crystal; theory; remark; result
amorphous LuGaO3–Ge interface; ML-r2SCAN with hybrid band edges; "a learned potential made the glass; this method failed a lab check"; conduction-edge offset (LuGaO3 relative to Ge) 1.70 eV
amorphous Tm0.6Si0.4O1.7–Si interface; ML-r2SCAN with hybrid band edges, after melting in r2SCAN; "this method failed a lab check; 4f levels left out"; conduction-edge offset (Tm0.6Si0.4O1.7 relative to Si) 2.04 eV
amorphous B0.9Nb0.1O1.6–MoSe2 monolayer interface; ML-r2SCAN with hybrid band edges; "a learned potential made the glass; this method failed a lab check"; conduction-edge offset (B0.9Nb0.1O1.6 relative to MoSe2) 1.60 eV
amorphous Y0.8Al0.2O1.5 on 4H-SiC; ML-r2SCAN with hybrid band edges; "a learned potential made the glass; this method failed a lab check"; conduction-edge offset (Y0.8Al0.2O1.5 relative to 4H-SiC) 0.31 eV
amorphous Si0.8Nd0.2O1.9–GaN interface; ML-r2SCAN with hybrid band edges; "a learned potential made the glass; this method failed a lab check; 4f levels left out"; conduction-edge offset (Si0.8Nd0.2O1.9 relative to GaN) 3.48 eV
amorphous Si0.7Hf0.3O2–3C-SiC interface; ML-r2SCAN with hybrid band edges; "a learned potential made the glass; this method failed a lab check"; conduction-edge offset (Si0.7Hf0.3O2 relative to 3C-SiC) 3.25 eV
amorphous B0.9Lu0.1O1.5 on GaN; ML-r2SCAN with hybrid band edges; "a learned potential made the glass; this method failed a lab check"; conduction-edge offset (B0.9Lu0.1O1.5 relative to GaN) 4.29 eV
amorphous SrTiO3–InP interface; ML-r2SCAN with hybrid band edges; "a learned potential made the glass; this method failed a lab check"; conduction-edge offset (SrTiO3 relative to InP) 2.37 eV
amorphous Si0.7Ta0.3O1.31N0.56 on Ge; ML-r2SCAN with hybrid band edges; "a learned potential made the glass; this method failed a lab check"; conduction-edge offset (Si0.7Ta0.3O1.31N0.56 relative to Ge) 2.29 eV
amorphous LuNdO3 on Si; ML-r2SCAN with hybrid band edges; "a learned potential made the glass; this method failed a lab check; 4f levels left out"; conduction-edge offset (LuNdO3 relative to Si) 1.71 eV
amorphous Si0.8Ge0.2O2 on GaN; ML-r2SCAN with hybrid band edges; "a learned potential made the glass; this method failed a lab check"; conduction-edge offset (Si0.8Ge0.2O2 relative to GaN) 3.05 eV
amorphous Sr0.6Ta0.4O1.6–GaN interface; ML-r2SCAN with hybrid band edges; "a learned potential made the glass; this method failed a lab check"; conduction-edge offset (Sr0.6Ta0.4O1.6 relative to GaN) 1.82 eV
amorphous La0.7Si0.3O1.65–MoS2 monolayer interface; ML-r2SCAN with hybrid band edges; "a learned potential made the glass; this method failed a lab check"; conduction-edge offset (La0.7Si0.3O1.65 relative to MoS2) 3.72 eV
amorphous LuYN2–GaN interface; ML-r2SCAN with hybrid band edges; "a learned potential made the glass; this method failed a lab check"; conduction-edge offset (LuYN2 relative to GaN) 0.15 eV
amorphous Ge0.7Ta0.3O2.15–GaN interface; ML-r2SCAN with hybrid band edges; "a learned potential made the glass; this method failed a lab check"; conduction-edge offset (Ge0.7Ta0.3O2.15 relative to GaN) 1.40 eV
amorphous Ho0.8Ta0.2O1.7–InSb interface; ML-r2SCAN with hybrid band edges; "a learned potential made the glass; this method failed a lab check; 4f levels left out"; conduction-edge offset (Ho0.8Ta0.2O1.7 relative to InSb) 3.11 eV